ML-r²SCAN with spin–orbit coupling predicts that Ba4Ga2S2Se5 (space group P4/mbm) has a hole-band spin splitting of 0.0 meV.
ML-r²SCAN with spin–orbit coupling gives triclinic HfRb2Te3 (space group P-1, No. 2) a hole-band spin splitting of 0.0 meV.
ML-r²SCAN with spin–orbit coupling gives rhombohedral GaSSbZn (space group R3m, No. 160) a hole-band spin splitting of 0.0 meV.
ML-r²SCAN with spin–orbit coupling predicts that orthorhombic Mg3O9S2 (space group Pnnm, No. 58) has a hole-band spin splitting of 0.0 meV.
ML-r²SCAN with spin–orbit coupling predicts that rhombohedral As3Li4Na2S6Se3 (space group R32, No. 155) has a hole-band spin splitting of 4.8 meV.
ML-r²SCAN with spin–orbit coupling gives orthorhombic Eu5O12Y3 (space group I212121, No. 24) a hole-band spin splitting of 1.1 meV.
ML-r²SCAN with spin–orbit coupling gives Ca3SnS4 (space group P213) a hole-band spin splitting of 1.2 meV.
ML-r²SCAN with spin–orbit coupling gives rhombohedral F6GeHg3O2 (space group R-3m, No. 166) a hole-band spin splitting of 0.0 meV.
ML-r²SCAN with spin–orbit coupling predicts that hexagonal Al5C3N (space group P63mc, No. 186) has a hole-band spin splitting of 0.0 meV.
ML-r²SCAN with spin–orbit coupling gives orthorhombic Ba2HgS3 (space group Pnma, No. 62) a hole-band spin splitting of 0.0 meV.
ML-r²SCAN with spin–orbit coupling predicts that monoclinic BCsLiO4Sb (space group P21/m, No. 11) has a hole-band spin splitting of 0.0 meV.
ML-r²SCAN with spin–orbit coupling predicts that cubic Mg3Te4Zn (space group P-43m, No. 215) has a hole-band spin splitting of 0.0 meV.
ML-r²SCAN with spin–orbit coupling predicts that orthorhombic GaNbO4 (space group Cmmm, No. 65) has a hole-band spin splitting of 0.0 meV.
ML-r²SCAN with spin–orbit coupling gives orthorhombic Cs2H5MgRb (space group Pna21, No. 33) a hole-band spin splitting of 0.1 meV.
ML-r²SCAN with spin–orbit coupling gives KMg2In2Cl7 (space group C2/m) a hole-band spin splitting of 0.0 meV.
ML-r²SCAN with spin–orbit coupling predicts that NaScBr4 (space group P212121) has a hole-band spin splitting of 0.7 meV.